Properties predicted by machine learning for materials that may not exist (not calculations)

ML-r2SCAN+rVV10 predicts that glassy Si0.51Al0.44Hf0.05O1.78 (remark: a learned potential made the glass) has an E_form of -3.1 eV/atom.

ML-r2SCAN+rVV10 gives amorphous Si71La29 oxide (remark: a learned potential made the glass) an E_form of -3.2 eV/atom.

ML-r2SCAN+rVV10 predicts that glassy Si0.25Sb0.14Te0.61 (remark: a learned potential made the glass) has an E_form of 0.0 eV/atom.

ML-r2SCAN gives non-crystalline Fe0.79Mo0.09B0.12 (remark: a learned potential made the glass) an E_form of 0.1 eV/atom.

ML-r2SCAN+rVV10 gives glassy Si0.65Al0.24Mg0.11O1.77 (remark: a learned potential made the glass) an E_form of -3.0 eV/atom.

ML-r2SCAN gives non-crystalline Fe0.41Ni0.22B0.37 (remark: a learned potential made the glass) an E_form of -0.1 eV/atom.

ML-r2SCAN+rVV10 gives amorphous Ge14As38Te48 (at.%) (remark: a learned potential made the glass) an E_form of 0.1 eV/atom.

ML-r2SCAN+rVV10 predicts that glassy Ge0.37Te0.29Se0.34 (remark: a learned potential made the glass) has an E_form of -0.1 eV/atom.